These calculated values have been blurred a little, so none is exact

Q: What does approximate HSE06 give for the silicon–zirconium complex (Si_Hf–Zr_Hf) in monoclinic HfO2 (remark: some electrons of Si_Hf–Zr_Hf(-2) may be the host's own; some electrons of Si_Hf(-2) may be the host's own)?
A: The pairing energy (Si_Hf^2- + Zr_Hf^0 -> (Si_Hf–Zr_Hf)^2-, energy released on pairing) is 0.18 eV.

Q: What does approximate HSE06 give for the germanium–vacancy complex (Ge_Si–V_N) in beta-Si3N4?
A: The (−/2−) double acceptor level above the valence band is 4.2 eV.

Q: What does approximate r2SCAN give for interstitial bromine (Br_i) diffusion in bulk 2H-WS2 (singly negative) (remark: r2SCAN's barrier changed by -0.40 eV from the smaller supercell to the larger, so it may not be converged in the cell's size)?
A: The migration barrier in the (0 0 1) plane is 1.12 eV.

Task: estimate the approximate HSE06 result for the carbon–sodium complex (C_Si–Na_i) in alpha-quartz SiO2 (P3_221, No. 154) (remark: C_Si–Na_i can rearrange into a lower defect).
Answer: pairing energy (C_Si^+ + Na_i^+ -> (C_Si–Na_i)^2+, energy released on pairing) -0.46 eV

Q: What does approximate r2SCAN give for silicon-vacancy-assisted migration of silicon-site germanium in 3C-SiC (net charge 0, unpaired electrons: 2)?
A: The 3D migration barrier is 4.68 eV.

Task: estimate the approximate HSE06 result for a lithium-for-aluminum substitution in alpha-Al2O3 (remark: the host may rearrange around Li_Al(+2); the host may rearrange around Li_Al(+1)).
Answer: (2+/+) double donor level above the valence band 0 eV

Q: What does approximate r2SCAN give for interstitial gallium (Ga_i) diffusion in hexagonal BN (singly positive)?
A: The migration barrier in the (0 0 1) plane is 0.24 eV.

Q: What does approximate HSE06 give for the strontium–vacancy complex (Sr_La–V_La) in rhombohedral AlLaO3 (R-3c, No. 167) (remark: Sr_La–v_La(0) has rearranged away from the named sites; the host may rearrange around Sr_La–v_La(0); Sr_La–v_La(-2) has rearranged away from the named sites; the host may rearrange around Sr_La–v_La(-2))?
A: The (0/2−) transition level above the valence band is 0.86 eV.

Task: estimate the approximate HSE06 result for the magnesium–nitrogen complex (Mg_In–N_O) in cubic In2O3.
Answer: (+/−) transition level below the conduction band 0.65 eV

Q: What does approximate HSE06 give for N on Si's site next to interstitial O in diamond cubic Si (Fd-3m)?
A: The pairing energy (p-type limit, EF = Ev, energy released on pairing) is 0.78 eV.

Task: estimate the approximate HSE06 result for the iron–beryllium complex (Fe_Ga–Be_i) in hexagonal GaN.
Answer: (+/0) donor level below the conduction band 0.02 eV

Task: estimate the approximate HSE06 result for the sodium–vacancy complex (Na_Sn–V_O) in romarchite (SnO).
Answer: pairing energy (Na_Sn^- + V_O^2+ -> (Na_Sn–V_O)^+, energy released on pairing) 1.15 eV

Q: What does approximate HSE06 give for the lithium–nitrogen complex (Li_Zn–N_O) in ZnGaInO4 (P2/m, No. 10) (an ordered alloy)?
A: The (−/2−) double acceptor level above the valence band is 2.65 eV.

Q: What does approximate r2SCAN give for interstitial tantalum (Ta_i) diffusion in bixbyite Sc2O3 (doubly positive, unpaired electrons: 3) (remark: If the spin changes on the way, to 1 unpaired electrons, the barrier in r2SCAN could be as low as 2.02 eV; If the spin changes on the way, to 1 unpaired electrons, the barrier in HSE06 could be as low as 2.12 eV)?
A: The 3D migration barrier is 2.54 eV.

Q: What does approximate HSE06 give for carbon-vacancy-assisted migration of carbon-site silicon in diamond-cubic C (doubly negative)?
A: The 3D migration barrier is 7.85 eV.

Task: estimate the approximate HSE06 result for Al on Hf's site next to Sc on Hf's site in HfZrO4 (Pc) (an ordered alloy) (remark: the host may rearrange around Al_Hf–Sc_Hf(+1); the host may rearrange around Al_Hf–Sc_Hf(0)).
Answer: (+/0) donor level above the valence band 0.78 eV